Surrogate-model predictions

According to surrogate r2SCAN+rVV10, a TiAl(101)/Sr-terminated SrVO3(001) (cubic perovskite type) stack (remark: this method has passed no lab check, and failed one on pairs that react) has a work of separation of 1 J/m².

At the surrogate r2SCAN+rVV10 level, P3121 Se(10-10) on R-3m B(10-11) shows a work of separation of 2.9 J/m².

At the surrogate r2SCAN+rVV10 level, a CuZn(110)/N-terminated TaN(10−12) (tungsten carbide structure) stack (remark: this method has passed no lab check, and failed one on pairs that react) shows a work of separation of 1.8 J/m².

At the surrogate r2SCAN+rVV10 level, an Os(0001)/S-terminated Ti2SC(0001) (211 MAX type) stack (remark: this method has passed no lab check, and failed one on pairs that react) shows a work of separation of 2.5 J/m².

According to surrogate r2SCAN+rVV10, Pm-3n Nb3Sn(110) on Pm-3m TiRu(110) has a work of separation of 4.8 J/m².

At the surrogate r2SCAN+rVV10 level, P63/mmc Ti2GaN(0001) on Pnnm RuP2(010) (remark: this method failed a lab check: work of separation) shows a work of separation of 5.4 J/m².

According to surrogate r2SCAN+rVV10, CuAl(001) grown on Hf(10-11) has a work of separation of 3.6 J/m².

According to surrogate r2SCAN+rVV10, TeO3(01-12) grown on ZnO(10-10) has a work of separation of 1.7 J/m².

According to surrogate r2SCAN+rVV10, P63/mmc ZrNi3(10-10) on Pm-3m SrTl(110) has a work of separation of 2.5 J/m².

At the surrogate r2SCAN+rVV10 level, PdGa(110) grown on PtCoO2(0001) shows a work of separation of 4.8 J/m².

At the surrogate r2SCAN+rVV10 level, Hf(10-11) grown on TiRu(110) shows a work of separation of 4.3 J/m².

According to surrogate r2SCAN+rVV10, P4/mmm PdHg(101) on Fm-3m ThP(100) has a work of separation of 1.9 J/m².